Surrogate-model predictions

1. zinc-blende ZnS, C at a site normally held by S next to a single Na atom replacing Zn: ML-HSE06 (remark: shallow levels aren't counted) depth of the +2/+1 level below the CBM 3.31 eV
2. 2H-WSe2 in P63/mmc, S occupying one Se site immediately neighbouring a single Ba atom replacing W: ML-predicted HSE06 (remark: shallow levels aren't counted) 0/-1 thermodynamic level below the CBM 0.83 eV
3. zinc-blende GaP, Cd_Ga-Ta_Ga complex: ML-estimated HSE06 (remark: shallow levels aren't counted) ε(+1/0) measured down from the conduction band edge 1.11 eV
4. beta-Ga2O3, P occupying one Ga site with an interstitial Ga atom as its nearest neighbour: ML-predicted HSE06 (remark: shallow levels aren't counted) +3/+1 thermodynamic level below the CBM 0.74 eV